Estimated by a model fitted to DFT

When gallium diffusing interstitially in zinc selenide (q = +3) is calculated with estimated r2SCAN, the migration barrier is 1.25 eV.

We ran estimated r2SCAN on migration of the S_Si–V_Si pair in silicon carbide [P63mc] (4H, q = +2) and found that its migration barrier is 5.71 eV.

We ran ML-estimated r2SCAN on migration of the Mo_Be–V_Be pair in beryllium oxide [P63mc] (wurtzite, q = +2) and found that its migration barrier is 2.95 eV.

When zirconium diffusing interstitially in boron arsenide [F-43m] (zinc-blende, q = 0) is calculated with ML-predicted HSE06, the migration barrier is 2.72 eV.

We ran ML-r2SCAN on Pd migration by the interstitial mechanism in Ga2O3 [C2/m] (β-phase, charge 0) and found that its migration barrier is 0.33 eV.

We ran estimated r2SCAN on migration of the As_Al–V_Al pair in aluminum and found that its migration barrier is 0.88 eV.

When strontium diffusing interstitially in boron nitride [P63/mmc] (hexagonal, q = +2) is calculated with ML-estimated r2SCAN, the migration barrier is 0.5 eV.

We ran estimated HSE06 on Mo migration by the interstitial mechanism in Al2O3 [R-3c] (corundum, charge +6) and found that its migration barrier is 4.83 eV.

We ran estimated HSE06 on Ba migration by the vacancy mechanism in Si [Fd-3m] (diamond-cubic, on Si's site, paired with a vacancy of Si, charge 0) and found that its migration barrier is 2.56 eV.

When migration of the C_P–V_P pair in indium phosphide (q = +2) is calculated with ML-predicted HSE06, the migration barrier is 2.14 eV.

When Ni migration by the interstitial mechanism in Sc2O3 [Ia-3] (bixbyite, charge +1) is calculated with surrogate r2SCAN, the migration barrier is 1.01 eV.